compound; symmetry; theory; remark; result
Be4B/6H-SiC(0001) interface; -; ML-r2SCAN with HSE06 band edges; this method failed a lab check; electron Schottky barrier 0.63 eV
Y16Ti7InCl14; R-3m, rhombohedral; ML-r2SCAN+rVV10; -; formation energy per atom -1.36 eV/atom